Surrogate-model predictions

Within ML-predicted r²SCAN+rVV10, Pm-3m PrMg(100) on P63/mmc MnSb(10-10) is found to have a work of separation of 2.14 J/m². Fm-3m Ag(111) on a P63mc PbI2(0001) substrate was studied in ML-predicted r²SCAN+rVV10 (remark: this method failed a lab check: work of separation), where its work of separation equals 0.39 J/m². Within ML-predicted r²SCAN+rVV10, R-3m MoB2(10-11) on P63/mmc Ti(10-10) is found to have a work of separation of 6.05 J/m². Within ML-predicted r²SCAN+rVV10, C2/m Ga2O3(100) on Pm-3m CsPbBr3(100) is found to have a work of separation of 0.47 J/m². Fm-3m Yb(111) on a Fm-3m SrTe(100) substrate was studied in ML-predicted r²SCAN+rVV10 (remark: this method failed a lab check: work of separation), where its work of separation equals 0.65 J/m². Within ML-predicted r²SCAN+rVV10, P-3m1 PtTe2(0001) on a P6422 TaSi2(10-11) substrate is found to have a work of separation of 1.22 J/m². Ibam SiS2(100) on I41/amd ScPO4(110) was studied in ML-predicted r²SCAN+rVV10, where its work of separation equals 0.21 J/m². Pm-3m ScPt(110) on a Fm-3m CaF2(111) substrate was studied in ML-predicted r²SCAN+rVV10 (remark: this method failed a lab check: work of separation), where its work of separation equals 0.88 J/m². P63/mmc Hf3Al3C5(0001) on Pnna BiNbO4(010) was studied in ML-predicted r²SCAN+rVV10 (remark: this method failed a lab check: work of separation), where its work of separation equals 1.89 J/m². Within ML-predicted r²SCAN+rVV10, Pm-3m PrMg(100) on a P-3m1 TiTe2(0001) substrate is found to have a work of separation of 1.64 J/m². Within ML-predicted r²SCAN+rVV10, Pd(111) on BeO(11−20) (wurtzite structure) (remark: this method failed a lab check: a work of adhesion's change between two substrates) is found to have a work of separation of 0.95 J/m². Fm-3m Cu(111) on a R-3m RbLaSe2(10-14) substrate was studied in ML-predicted r²SCAN+rVV10 (remark: this method failed a lab check: work of separation), where its work of separation equals 0.87 J/m². Within ML-predicted r²SCAN+rVV10, Fm-3m TiN(100) on a C2/m AlNbO4(110) substrate (remark: this method failed a lab check: work of separation) is found to have a work of separation of 1.24 J/m². Within ML-predicted r²SCAN+rVV10, Pca21 HfO2(100) on a Fm-3m K2S(110) substrate is found to have a work of separation of 0.94 J/m². P-6m2 ZrTe(11-20) on Fd-3m SrPd2(100) was studied in ML-predicted r²SCAN+rVV10, where its work of separation equals 1.85 J/m². Within ML-predicted r²SCAN+rVV10, Pm-3m Ni3Si(100) on P63/mmc La(0001) is found to have a work of separation of 3.63 J/m². Within ML-predicted r²SCAN+rVV10, P-3m1 HfS2(0001) on P63mc AlN(10-10) is found to have a work of separation of 0.53 J/m². C2/m Pt3Si(10-1) on Fm-3m RbCl(100) was studied in ML-predicted r²SCAN+rVV10 (remark: this method failed a lab check: work of separation), where its work of separation equals 0.65 J/m². Within ML-predicted r²SCAN+rVV10, P6/mmm CoSn(0001) on a P6/mmm SrPd5(0001) substrate is found to have a work of separation of 3.87 J/m². Within ML-predicted r²SCAN+rVV10, F-43m InP(100) on an I-4 ZnIn2Se4(100) substrate is found to have a work of separation of 2.43 J/m². P-62m Pd2Si(10-10) on a Fm-3m Co2MnSn(111) substrate was studied in ML-predicted r²SCAN+rVV10, where its work of separation equals 3.99 J/m². Within ML-predicted r²SCAN+rVV10, Cmcm ZrSi(010) on a Fm-3m Cu(110) substrate is found to have a work of separation of 2.77 J/m². Within ML-predicted r²SCAN+rVV10, P4mm BaTiO3(100) on an I-42m Cu2HgSiTe4(001) substrate is found to have a work of separation of 0.8 J/m². Fm-3m Co2MnSi(111) on a C2/m Zn2V2O7(110) substrate was studied in ML-predicted r²SCAN+rVV10 (remark: this method failed a lab check: work of separation), where its work of separation equals 1.99 J/m². Im-3m V(110) on P4/mmm CoPt(100) was studied in ML-predicted r²SCAN+rVV10, where its work of separation equals 5.3 J/m². Cmcm TaB(010) on Fm-3m VN(100) was studied in ML-predicted r²SCAN+rVV10, where its work of separation equals 3.58 J/m². Within ML-predicted r²SCAN+rVV10, I4/mcm Ta2B(001) on a P-3m1 SrMg2Sb2(0001) substrate (remark: this method failed a lab check: work of separation) is found to have a work of separation of 1.63 J/m². Within ML-predicted r²SCAN+rVV10, P63/mmc Sr(10-10) on a Pm-3m LuPd(111) substrate is found to have a work of separation of 1.77 J/m². Within ML-predicted r²SCAN+rVV10, P213 CoSi(110) on a P63/mmc Na3P(0001) substrate (remark: this method failed a lab check: work of separation) is found to have a work of separation of 1.13 J/m². Within ML-predicted r²SCAN+rVV10, P63/mmc WSe2(0001) on P21/c Bi2O3(010) is found to have a work of separation of 0.24 J/m². Within ML-predicted r²SCAN+rVV10, Pm-3m ScRh3(110) on a P63/mmc Cr2AlC(0001) substrate is found to have a work of separation of 5.1 J/m². Within ML-predicted r²SCAN+rVV10, P6/mmm YCu5(0001) on a P-6m2 MoC(10-11) substrate is found to have a work of separation of 3.24 J/m².